Estimates, from a fitted model

For each compound: ML-estimated forbidden gap [eV]; ML-estimated formation enthalpy per atom [eV/atom]; ML-estimated highest phonon frequency [cm⁻¹]; ML-estimated bulk modulus [GPa]
Cu₃ErSr₂O₆ = 1.2 -2.22 625 99
NbSr<sub>0.25</sub>Fe<sub>0.75</sub>Se<sub>2</sub>O<sub>7</sub> = 2.4 -1.72 899 53
Sb<sub>0.02</sub>Bi<sub>1.98</sub>Ga<sub>4</sub>O<sub>9</sub> = 2.8 -1.87 858 102
Y<sub>4</sub>Se<sub>3</sub>O<sub>4</sub> = 1.9 -3.06 520 91
Al<sub>2</sub>CuS<sub>4</sub> = 1.5 -1.10 450 87
Mn2HgI4 = 2.9 -0.64 193 17.5
As<sub>0.95</sub>Sb<sub>0.05</sub>I<sub>3</sub> [No. 148] = 2.3 -0.15 213 9.3
CaSn(VO<sub>4</sub>)<sub>2</sub> = 2.8 -2.50 936 78
B3CdLiSe6 = 2.7 -0.45 835 26.7
CeSi<sub>8</sub>Os<sub>3</sub>O<sub>12</sub>F<sub>13</sub> = 2.8 -2.86 1088 39.7
Cd<sub>0.82</sub>Mn<sub>0.18</sub>Se = 2.1 -0.73 219 51
Cs<sub>2</sub>Mn<sub>0.95</sub>Mg<sub>0.05</sub>Te<sub>2</sub> = 2.7 -1.07 212 15.5
EuSe<sub>0.9</sub>S<sub>0.1</sub> = 2.0 -2.32 166 52
ErAs<sub>1.28</sub>V<sub>0.72</sub>BiO<sub>8</sub> = 3.0 -2.23 931 113
InHg4As5.36Br0.64 = 0.62 -0.09 238 51
scandium iodide (ScI<sub>3</sub>) = 2.8 -1.40 248 13.9